Estimates, from a fitted model

For each compound: ML-estimated thermal conductivity [W m⁻¹ K⁻¹]; ML-estimated shear modulus [gigapascals]
PbYSrS3F, 1.2 32
Mo3Ga2O12 [No. 60], 4.0 28
Sn0.09Pb0.91S, 1.2 28
AlLiS2, 10 23
Mg0.98Zn0.02O, 28 130
TlTbS2, 1.3 27
SnK4S4, 1.1 8
GdPtGa5, 26 47
NbBTe2S8, 1.4 13
Mo5Si0.4P2.6, 10 110
InSBr, 1.8 12
Tm3.28Ca1.72Ge4, 11 47
SnAg2MgSe4, 0.67 13
Ti1.007S1.02O0.98, 4.7 46
Li2YbLuBr8 [I41/a], 0.9 10
ZnRb2As4H8O16, 1.2 15
Sc0.18Ga0.82N [No. 186], 15 90
TiRb2F6, 1.6 14
Ba3Li4SrGe2Te10, 0.72 14
Zr2Ho2O7, 1.9 90
KTlGa, 2.3 12
Na2BaGe2Se4S2, 0.69 13
Gd3SbO7, 1.7 80
SnCrTe3, 1.2 17